These calculated values have been blurred a little, so none is exact

formula; space group; case; method; remark; energy barrier for three-dimensional migration [eV]
BN; F-43m; vanadium migration by the interstitial mechanism, zinc-blende, charge +2, unpaired electrons: 3; approximate HSE06; "If the spin changes on the way, to 1 unpaired electrons, the barrier in r2SCAN could be as low as 1.42 eV; If the spin changes on the way, to 1 unpaired electrons, the barrier in HSE06 could be as low as 1.44 eV"; 1.8